{"compound": "V4Li2O11", "space_group": "No. 12", "system": "(010)-oriented surface", "method": "ML-r2SCAN+U+rVV10", "ionization energy [eV]": 7.8}
{"compound": "C17H13NO2", "space_group": "No. 4", "system": "(20-1)-oriented surface", "method": "ML-r2SCAN+rVV10", "ionization energy [eV]": 5.2}